Machine-learning estimates for materials that may not exist.

[ML-HSE06 hybrid DFT] triclinic C₁₄H₁₄N₄O₃ [#2]: predicted electronic band gap = 3.06 eV
[ML-G0W0 with spin-orbit coupling] triclinic NaBaAsSe₃ [#1]: predicted electronic band gap = 2.58 eV